Surrogate-model predictions

| Compound | Theory | Ideal work of separation [J/m2] |
|---|---|---|
| Fd-3m ZnGa2O4(110) on Fm-3m PbSe(110) | ML-predicted r2SCAN+rVV10 | 0.8 |
| orthorhombic HfSi₂(010) grown on hcp Tl(101̄0) | ML-predicted r2SCAN+rVV10 | 1.7 |
| hexagonal Ta₄AlC₃(0001) grown on CrB-type TaB(010) | ML-predicted r2SCAN+rVV10 | 5.9 |
| orthorhombic Zn₂SnO₄(001) [spinel (100)] grown on cubic InP(110) | ML-predicted r2SCAN+rVV10 | 1.3 |
| trigonal Ge₂As₂Te₅(0001) grown on rhombohedral KYS₂(0001) | ML-predicted r2SCAN+rVV10 | 0.3 |
| hexagonal NiSb(101̄0) grown on tetragonal Co₂B(101) | ML-predicted r2SCAN+rVV10 | 2.1 |